| formula | space group | method | electron effective mass [m0] |
|---|---|---|---|
| C₁₀H₈N₂OS₂ | P-1, triclinic | ML-r2SCAN meta-GGA | 5.0 |
| Ba₂Sb₂O₅ | Ima2, orthorhombic | ML-r2SCAN+rVV10 | 0.62 |
| MnCu₂O₃ | Pmmn, orthorhombic | ML-r2SCAN meta-GGA | 2.37 |
| Be4AlC2N | P63mc | ML-r2SCAN+rVV10 | 0.40 |
| NdRbTe₂ | R-3m, rhombohedral | ML-HSE06 with spin-orbit coupling where it matters, over all directions | 0.47 |
| Sr2Tc3O8 | P1 | ML-r2SCAN meta-GGA | 8.3 |
| MoNaCsSeS₃ | P1, triclinic | ML-r2SCAN+rVV10 | 1.63 |
| Pb₃GeI₈ | R-3m, rhombohedral | ML-r2SCAN+rVV10, without spin-orbit coupling, over all directions | 0.39 |